Estimated by a model fitted to DFT

surrogate HSE06 run on cubic diamond (carbon), Be_i-As_C associate finished: binding energy (positive if they attract) (As_C(0) + Be_i(0) → As_C–Be_i(0)) = 0.92 eV
ML-HSE06 run on diamond cubic Si [Fd-3m], Bi on Si's site next to interstitial Mn finished: binding energy (positive if they attract) (Bi_Si(+1) + Mn_i(+1) → Bi_Si–Mn_i(+2)) = -0.16 eV
surrogate HSE06 run on alpha-quartz silica, V_Si-Sn_Si associate finished: binding energy (positive if they attract) (between neutral defects) = 1.53 eV
estimated HSE06 run on HfSiO4 [I41/amd], Sc on Si's site next to Ta on Hf's site finished: binding energy (positive if they attract) (Sc_Si(-1) + Ta_Hf(-3) → Sc_Si–Ta_Hf(-4)) = -0.55 eV
ML-HSE06 run on zinc-blende SiGe [F-43m], Al on Si's site next to interstitial K, an ordered alloy finished: binding energy (positive if they attract) (Fermi level at mid-gap) = 0.43 eV
surrogate HSE06 run on zinc blende gallium phosphide, Zn_Ga-Li_Ga associate finished: binding energy (positive if they attract) (between neutral defects) = 0.36 eV
ML-HSE06 run on monoclinic hafnium oxide, La_Hf-Cd_Hf associate finished: binding energy (positive if they attract) (Cd_Hf(0) + La_Hf(0) → Cd_Hf–La_Hf(0)) = 1.1 eV
estimated HSE06 run on beta-silicon nitride [P63/m], Fe_Si-As_Si associate finished: binding energy (positive if they attract) (As_Si(+1) + Fe_Si(0) → As_Si–Fe_Si(+1)) = 0.12 eV
ML-predicted HSE06 run on wurtzite aluminum nitride, Be_Al-As_N associate finished: binding energy (positive if they attract) (Fermi level at the conduction band's bottom) = 0.61 eV
ML-predicted HSE06 run on α-SnO [P4/nmm], Li on Sn's site next to Te on O's site finished: binding energy (positive if they attract) (Li_Sn(-1) + Te_O(0) + h⁺ → Li_Sn–Te_O(0)) = 0.87 eV
ML-estimated HSE06 run on MgO [Fm-3m], O on Mg's site next to Sn on Mg's site finished: binding energy (positive if they attract) (O_Mg(0) + Sn_Mg(+2) → O_Mg–Sn_Mg(+2)) = 0.86 eV
ML-estimated HSE06 run on ordered Hf0.5Zr0.5O2 [Pc], Si_Hf-Ga_O associate, atomically ordered alloy finished: binding energy (positive if they attract) (Ga_O(+3) + Si_Hf(0) → Ga_O–Si_Hf(+3)) = 2.66 eV